These calculated values have been blurred a little, so none is exact.

Checked the approximate PBE0 (+1/+2) level relative to the valence band maximum for the N_O–N_O complex in monoclinic zirconium dioxide (P2₁/c) and got 2.59 eV.
The valence band offset E_v(film) − E_v(substrate) that approximate r2SCAN+rVV10 with HSE06 band edges assigns to BaCu₂Se₂ (001) covered by ZnTe (110) is -0.58 eV.
Q: What is the approximate HSE binding energy E_b (isolated defects minus complex) for neutral defects for Cl on O's site next to a vacancy of O in wurtzite ZnO (P63mc)? A: 0.47 eV.
We consider a RuAl (110)/AlSb (110) junction (remark: this method failed a lab check: work of separation), for which the approximate r2SCAN+rVV10 work per unit area to separate the interface into two free surfaces is 2.63 J m-2.
[approximate r²SCAN] The grain boundary segregation energy per defect for the Σ19(331) GB of Rh with S_i (site 1) + O_Rh (loose site) is about -1.37 eV.
